Predictions of a model fitted to DFT.

When an Al(100)/MgF2(100) Schottky contact, lattice match 4 is calculated with ML-r2SCAN+rVV10 with HSE06 band edges (remark: this method failed a lab check), the n-type barrier height is 2.25 eV.

When Fm-3m Au(111) on R3m KNO3(11-20) is calculated with ML-r2SCAN+rVV10 with HSE06 band edges (remark: this method failed a lab check), the n-type barrier height is 1.85 eV.

We ran ML-r2SCAN+rVV10 with HSE06 band edges on Pm-3m HfIr3(100) on Fm-3m NaBr(100) (remark: this method failed a lab check) and found that its n-type barrier height is 1.55 eV.

When P6/mmm TiB2(0001) on R-3m CdCl2(0001), fit 2 is calculated with ML-r2SCAN+rVV10 with HSE06 band edges (remark: this method failed a lab check), the n-type barrier height is 0.71 eV.